Properties predicted by machine learning for real and hypothetical materials (not calculations)

Compound  Space group  Theory  Maximum energy harvesting figure of merit [GPa]
Ca2SnB2O7  #113  ML-r²SCAN  0.29
Zr9BiO20  P1  ML-r²SCAN+U and HSE06  4.54
SrAgScF6  #102  ML-r²SCAN  0.16
NaCd3InS5  #215  ML-r²SCAN  1.68
Al6Bi2Te12P2Se  C2  ML-r²SCAN+rVV10 and r²SCAN  0.37
ordered Sm3MnAl0.5Ga0.5S7  #4  ML-r²SCAN+rVV10 and r²SCAN  3.41
ordered Cd0.5Zn0.5SiP2  #21  ML-r²SCAN  0.06
LaCaN3  #1  ML-r²SCAN  3.01